Surrogate-model predictions

formula & theory & remark & work of separation [J/m²] \\
\hline
P4/mmm TaRu(101) on Cmcm TaB(111) & surrogate r2SCAN+rVV10 & - & 5.21 \\
cubic LaH$_2$ (110)/orthorhombic BaPdS$_2$ (010) junction & surrogate r2SCAN+rVV10 & this method failed a lab check: work of separation & 1.42 \\
hexagonal Ti$_2$GaC (0001)/hexagonal YSi$_2$ (10$\bar{1}$1) junction & surrogate r2SCAN+rVV10 & - & 3.59 \\
tetragonal ZrSiSe (001)/Cu3Au-type HfIr$_3$ (100) junction & surrogate r2SCAN+rVV10 & - & 2.01 \\
tetragonal TaMoN (001)/cubic GaAs (110) junction & surrogate r2SCAN+rVV10 & this method failed a lab check: work of separation & 0.81 \\
Im-3m Na(110) on Pnma TiB(001) & surrogate r2SCAN+rVV10 & - & 1.21 \\
trigonal Ta$_2$C (01$\bar{1}$1)/tetragonal TiH$_2$ (112) junction & surrogate r2SCAN+rVV10 & - & 3 \\
NaCl-type NaH (100)/tetragonal PbF$_4$ (001) junction & surrogate r2SCAN+rVV10 & - & 1.34 \\
orthorhombic Ag$_2$SiO$_3$ (011)/rhombohedral RbYS$_2$ (10$\bar{1}$4) junction & surrogate r2SCAN+rVV10 & - & 1.22 \\
tetragonal YSi$_2$ (001)/B2 TbZn (110) junction & surrogate r2SCAN+rVV10 & - & 2.31 \\
tetragonal Mo$_5$Ge$_3$ (110)/tetragonal W$_2$B (211) junction & surrogate r2SCAN+rVV10 & - & 4.74 \\
P63/mmc Re(10-10) on Fm-3m ThGe(100) & surrogate r2SCAN+rVV10 & - & 3.78 \\
cubic Laves phase LuIr$_2$ (100)/rhombohedral InF$_3$ (10$\bar{1}$4) junction & surrogate r2SCAN+rVV10 & this method failed a lab check: work of separation & 3.55 \\
tetragonal Pt$_2$Si (101)/tetragonal Zr$_2$Ni (110) junction & surrogate r2SCAN+rVV10 & - & 4.12 \\
Re (0001)/LiCl (110) (rock salt structure) & surrogate r2SCAN+rVV10 & this method failed a lab check: a work of adhesion's change between two substrates & 0.5 \\
R-3m LiPb(10-11) on P-3m1 Sm2O2S(0001) & surrogate r2SCAN+rVV10 & this method failed a lab check: work of separation & 0.88 \\
Pm-3m ScPd3(111) on R-3m Al4C3(0001) & surrogate r2SCAN+rVV10 & this method failed a lab check: work of separation & 1.89 \\
tetragonal Mo$_2$N (001)/marcasite-type NiSb$_2$ (101) junction & surrogate r2SCAN+rVV10 & - & 1.89 \\
cubic RuAl (111)/cubic InP (111)A junction & surrogate r2SCAN+rVV10 & this method failed a lab check: work of separation & 3.74 \\
Y (0001)/ZrO$_2$ (111) (baddeleyite structure) & surrogate r2SCAN+rVV10 & this method failed a lab check: a work of adhesion's change between two substrates & 1.93 \\
Cmcm Pd3Te2(010) on P4/nmm LaCuOS(001) & surrogate r2SCAN+rVV10 & this method failed a lab check: work of separation & 1.45 \\
fluorite-type RaF$_2$ (111)/cubic GaAs (110) junction & surrogate r2SCAN+rVV10 & - & 0.85 \\
tetragonal Th$_2$N$_2$Te (103)/SiC (110) (F$\bar{4}$3m) junction & surrogate r2SCAN+rVV10 & - & 2.07 \\
cubic CoGa (110)/orthorhombic CaNb$_2$O$_4$ (100) junction & surrogate r2SCAN+rVV10 & this method failed a lab check: work of separation & 1.74 \\